Machine-learning estimates, not calculations

ML-estimated HSE06 hybrid DFT gives the iron-gallium pair (FeSn–GaSn) in α-SnO [No. 129] a binding energy (positive if they attract) (Fe_Sn(+1) + Ga_Sn(-1) → Fe_Sn–Ga_Sn(0)) of 0.29 eV.